{"compound": "CdAg₂SiS₄", "space_group": "Pna2₁", "system": "vacant Si site (VSi), under the most favorable growth conditions for the defect", "method": "ML-r²SCAN+rVV10 with HSE06 band edges", "remark": "further charges may be stable", "ΔHf (EF = E_VBM + Eg/2) [eV]": 2.22}
{"compound": "sillenite-type Bi₁₂GeO₂₀", "system": "Cu interstitial (Cuᵢ)", "method": "an ML model of the study of a defect (r²SCAN, against HSE06's band edges)", "remark": "further charges may be stable", "energy of formation of the defect with the Fermi energy at the gap centre, in the growth limit that favours it [eV]": 1.34}
{"compound": "UTl₄O₅", "space_group": "I4/m", "system": "substitutional F on the O site (FO)", "method": "an ML model of the study of a defect (r²SCAN, against HSE06's band edges)", "remark": "further charges may be stable", "energy of formation of the defect with the Fermi energy at the gap centre, in the growth limit that favours it [eV]": 0.28}
{"compound": "SiC", "space_group": "F4̄3m", "system": "substitutional Al on the Si site (AlSi)", "method": "an ML model of the study of a defect (r²SCAN, against HSE06's band edges, with one trapped carrier's self-interaction removed)", "remark": "further charges may be stable", "energy of formation of the defect with the Fermi energy at the gap centre, in the growth limit that favours it [eV]": 1.10}